# Neural-network predictions for materials that may not exist

[ML-r²SCAN] Y₂Mg₃Co₂ intermetallic (Cmmm), neutral Va_Co, Co-rich conditions: unrelaxed defect formation energy = 1.08 eV
[ML-r²SCAN] Co₂Ga₅ intermetallic (P6₃/mmc), neutral Va_Co, Co-rich conditions: unrelaxed defect formation energy = 0.76 eV
[ML-r²SCAN] LaPtZnSn2 (P4/nmm), neutral Pt vacancy, Pt-rich: unrelaxed defect formation energy = 2.21 eV
[ML-r²SCAN] titanium aluminum boride Ti₂AlB₆ (C2), neutral Va_Ti, Ti-rich conditions: unrelaxed defect formation energy = 4.75 eV
[ML-r²SCAN] tantalum scandium germanide Ta₂Sc₃Ge (P6₃/mmc), neutral Va_Ta, Ta-rich conditions: unrelaxed defect formation energy = 2.44 eV
[ML-r²SCAN] magnesium oxide MgO, neutral Va_O, O-rich conditions: unrelaxed defect formation energy = 7.4 eV
[ML-r²SCAN] W₃Re₈ intermetallic (C2/m), neutral Va_Re, Re-rich conditions: unrelaxed defect formation energy = 2.55 eV
[ML-r²SCAN] LaBS₃ (P2₁/m), neutral Va_S, S-rich conditions: unrelaxed defect formation energy = 3.71 eV
[ML-r²SCAN] Au₃Pt₂ intermetallic (P-3m1), neutral Va_Au, Au-rich conditions: unrelaxed defect formation energy = 0.77 eV
[ML-r²SCAN] V2GeS5 (Pmma), neutral S vacancy, S-rich: unrelaxed defect formation energy = 2.44 eV
[ML-r2SCAN+U] sodium magnesium thallium nitride NaMg₂TlN₆ (P-4m2), neutral Va_N, N-rich conditions: unrelaxed defect formation energy = 1.67 eV
[ML-r²SCAN] Hf₂Cu₃ intermetallic (I4/mmm), neutral Va_Hf, Hf-rich conditions: unrelaxed defect formation energy = 2.60 eV
[ML-r2SCAN+rVV10] Cu₂CdGeTe₄ (I-42m), neutral Va_Cu, Cu-rich conditions: unrelaxed defect formation energy = 0.464 eV
[ML-r²SCAN] NiAsO₂ (I-42d), neutral Va_Ni, Ni-rich conditions: unrelaxed defect formation energy = 1.50 eV
[ML-r²SCAN] ZnGaON (Pmc2₁), neutral Va_N, N-rich conditions: unrelaxed defect formation energy = 3.06 eV
[ML-r²SCAN] BaRa₂GaO₄Cl (I4/mcm), neutral Va_Cl, Cl-rich conditions: unrelaxed defect formation energy = 5.05 eV
[ML-r²SCAN] V₇Pd₄Rh₆Au intermetallic (Imm2), neutral Va_V, V-rich conditions: unrelaxed defect formation energy = 2.40 eV
[ML-r²SCAN] ZrSi (Pnma), neutral Zr vacancy, Zr-rich: unrelaxed defect formation energy = 4.13 eV
[ML-r²SCAN] calcium chromium nitride Ca₂CrN₃ (P-1), neutral Va_N, N-rich conditions: unrelaxed defect formation energy = 3.25 eV
[ML-r²SCAN] cobalt nickel antimonide CoNi₃Sb₄ (P-3m1), neutral Va_Ni, Ni-rich conditions: unrelaxed defect formation energy = 0.75 eV
[ML-r2SCAN+rVV10] calcium lanthanum telluride Ca₃La₂Te₆ (R-3m), neutral Va_Ca, Ca-rich conditions: unrelaxed defect formation energy = 6.0 eV
[ML-r²SCAN] La₄CoOS₆ (P6₃mc), neutral Va_La, La-rich conditions: unrelaxed defect formation energy = 10.2 eV
[ML-r²SCAN] plutonium zinc arsenide PuZn₃As₃ (R-3), neutral Va_Pu, Pu-rich conditions: unrelaxed defect formation energy = 4.09 eV
[ML-r²SCAN] barium zinc germanide BaZnGe (P6₃/mmc), neutral Va_Zn, Zn-rich conditions: unrelaxed defect formation energy = 1.36 eV